rhombohedral Hf₃S₈TiZr₃ (R3̄m) was studied in ML-r2SCAN, where its elastic anisotropy (universal index) equals 1.63. MnLi5 (Cmmm) was studied in ML-r2SCAN, where its elastic anisotropy (universal index) equals 4.6. hexagonal GaGe₄O₂Zn (P6̄m2) was studied in ML-r2SCAN, where its elastic anisotropy (universal index) equals 0.54. Within ML-r2SCAN, orthorhombic Au₂HfPd (Pmmn) is found to have an elastic anisotropy (universal index) of 0.57. Within ML-r2SCAN, tetragonal Pt₄TiZr₅ (P4/mmm) is found to have an elastic anisotropy (universal index) of 0.98. Within ML-r2SCAN, monoclinic AgCaRh₂Sc₅ (P2/m) is found to have an elastic anisotropy (universal index) of 1.15. monoclinic Cu₅Ge₅Lu₃Sc₂ (P2/m) was studied in ML-r2SCAN, where its elastic anisotropy (universal index) equals 0.137. tetragonal AgAl₄Au₃La₂ (P4̄m2) was studied in ML-r2SCAN, where its elastic anisotropy (universal index) equals 0.40.